Crystal  Symmetry  Method  Resistivity ρ at 300 K [micro-ohm cm]
cubic Co2Ta  Fd-3m, #227  ML-r²SCAN  51